Compound, Symmetry, Theory, Remark, Maximum zone-center phonon frequency (no LO-TO splitting) [1/cm]
monoclinic ordered ZnSi0.5Ge0.5Au2S4, "P2_1, monoclinic", ML-r²SCAN+rVV10, without LO-TO splitting, 521
monoclinic Ga2Hf2O7, "C2/c, monoclinic", ML-hybrid DFT (HSE06), without LO-TO splitting, 892
Tl2Pb2O3, I213, ML-DFT (r2SCAN), without LO-TO splitting, 487
hexagonal Al12O19Sr, "P-6, hexagonal", ML-DFT (r2SCAN), without LO-TO splitting, 917
tetragonal Cu2MnS4Sn, "I-42m, tetragonal", ML-DFT (r2SCAN), without LO-TO splitting, 338
SrBe(CO3)2, Pmc21, ML-DFT (r2SCAN), without LO-TO splitting, 1588
orthorhombic AuF7Zn, "Imma, orthorhombic", ML-r²SCAN+rVV10, without LO-TO splitting, 692
rhombohedral PoS31Sn16, "R3m, rhombohedral", ML-r²SCAN+rVV10, without LO-TO splitting, 352
monoclinic F7K3Te, "Cm, monoclinic", ML-DFT (r2SCAN), without LO-TO splitting, 514
orthorhombic Ag3Ba3CuPt7Sb6, "Cmmm, orthorhombic", ML-DFT (r2SCAN), without LO-TO splitting, 200
BeMoO4, F-43m, ML-DFT (r2SCAN), without LO-TO splitting, 1079
orthorhombic CuS3TiTl, "Cmcm, orthorhombic", ML-DFT (r2SCAN), without LO-TO splitting, 353
monoclinic C13H8O3S, "C2/c, monoclinic", ML-DFT (r2SCAN), without LO-TO splitting, 3183
orthorhombic C3N5Y, "Pnma, orthorhombic", ML-r²SCAN+rVV10, without LO-TO splitting, 2365
cubic Mn3S4V, "Pm-3m, cubic", ML-r²SCAN+rVV10, without LO-TO splitting, 276
Mn3Nb6FeCo3O24, C2/m, ML-r²SCAN+U+rVV10, without LO-TO splitting, 854
hexagonal Ge3O9Rb2Ti, "P6_3/m, hexagonal", ML-DFT (r2SCAN), without LO-TO splitting, 948
monoclinic BiO5RuSi, "C2/c, monoclinic", ML-DFT (r2SCAN), without LO-TO splitting, 936
trigonal MnPtS, "P3m1, trigonal", ML-r²SCAN+rVV10, without LO-TO splitting, 322
MgPdTeO6, P-31c, ML-DFT (r2SCAN), without LO-TO splitting, 696
TbGeO3Br, C2/m, ML-r²SCANh, without LO-TO splitting, 852
orthorhombic Dy3NdO6, "Cmc2_1, orthorhombic", ML-DFT (r2SCAN), without LO-TO splitting, 603
orthorhombic perovskite CrO3Sc, -, ML-r²SCAN+U, without LO-TO splitting, 713
Sr6Cr2WO15, Pnma, ML-DFT (r2SCAN), without LO-TO splitting, 966